About these data: all values are estimated by a machine-learned model of the named method and are neither calculated nor measured. Some random noise has been added.

The entry for a single Mo atom replacing Ga as a nearest neighbour of the Ga vacancy in wurtzite GaN (remark: all defects neutral) records the ML-HSE06 defect-defect binding energy as 1.8 eV.
System: the 1NN complex of a single Co atom replacing Zr with an extra Fe atom between lattice sites in monoclinic ZrO2; functional: ML-HSE06; binding energy (neutral pair relative to its separate neutral parts, positive if bound): 5.21 eV.
As for Br substituting for O adjacent to the Ti_i defect in GeO2 (P3121), the neutral binding energy (referenced to the two isolated neutral defects, positive if pairing is favoured) with ML-HSE06 comes out at -1.2 eV.
Estimated neutral-pair binding energy for a defect pair in ZnO (P63mc) with the Ti interstitial next to Si at a site normally held by O (ML-HSE06): about 2.8 eV.
The ML-HSE06 functional places the complex binding energy (sum of the two neutral formation energies minus that of the neutral pair) for Fe at a site normally held by In as a nearest neighbour of Cr occupying one In site in bixbyite In2O3 at 0.2 eV.
With exchange and correlation described by ML-HSE06, the pair binding energy for Cu occupying one Sc site in the first coordination shell of the V_O defect in Sc2O3 (Ia-3) (remark: all defects neutral) is 5.8 eV.
For a complex of substitutional Zn on the Ga site and Sb substituting for Ga at nearest-neighbour separation in In0.5Ga0.5As, with In and Ga in alternate (001) planes (the real alloy is mostly random), we find the ML-HSE06 binding energy (energy released when two neutral defects form a neutral pair) to be 1.63 eV.
Applied to a complex of Bi on the Se sublattice and N occupying one Se site at nearest-neighbour separation in monolayer MoSe2 (remark: all defects neutral), ML-HSE06 gives the defect-pair binding energy as 1.1 eV.
Q: What is the ML-HSE06 binding energy (neutral pair relative to its separate neutral parts, positive if bound) for the centre in TiO2 (P42/mnm) resulting from the capture of an interstitial Au atom by a vacancy left by a missing Ti atom? A: 5.7 eV.
The pair binding strength (energy by which the neutral pair lies below its separate neutral constituents) for an extra Nb atom between lattice sites paired with the B_Al substitutional defect at nearest-neighbour distance in AlAs, according to ML-HSE06, is 1.4 eV.
Next is the Ti-on-Hf substitution paired with Sb on the O sublattice at nearest-neighbour distance in HfSiO4, where ML-HSE06 puts the binding energy (separated minus paired, all defects neutral) at about 1.24 eV.
In the ML-HSE06 description of monolayer WSe2 containing Ge on the W sublattice and one Ga atom in place of a host W atom as nearest neighbours, the neutral-pair binding energy is about 1.11 eV.
The entry for one As atom in place of a host C atom as a nearest neighbour of H occupying one C site in diamond records the ML-HSE06 neutral-pair binding energy as about 7.33 eV.
In the ML-HSE06 description of one Si atom in place of a host O atom and the As_O substitutional defect side by side in bixbyite Sc2O3, the binding energy (energy released when two neutral defects form a neutral pair) is about 1.6 eV.
The neutral-pair binding energy (positive when the pair is more stable than its separate neutral parts) obtained with ML-HSE06 for the nearest-neighbour configuration of one Zr atom in an interstitial position and substitutional F on the O site in rutile SnO2 is -0.54 eV.
